Estimates, from a fitted model

Columns: ML-estimated transverse speed of sound [km·s⁻¹]; ML-estimated incompressibility [GPa]; ML-estimated Debye temperature [K]; ML-estimated thermal conductivity [W/(m K)]; ML-estimated temperature of fusion [K]
LiYGeS4: 2.6 46.0 310 1.8 1243
Zr1.12Ir0.9016Cu0.0784Sb0.9: 2.5 152 280 5.5 2013
Fe2Co3S6O18: 2.9 55 400 2.4 905
Mn2AlC: 4.2 137 590 17 1621
Hf0.97Ti0.03B2: 4.8 257 730 110 3593
Rb2Mg: 1.1 5.1 94 14 437
ScRe2Sr9O9: 2.9 86 330 1.6 1911
YSbAu: 2.1 80 230 1.9 1664